EuBaCs4Cl8 (space group I-42d, No. 122) | ML-HSE06 | estimated band gap 3.35 eV
Cs2H2Te (space group C2/c, No. 15) | ML-HSE06 | estimated band gap 3.62 eV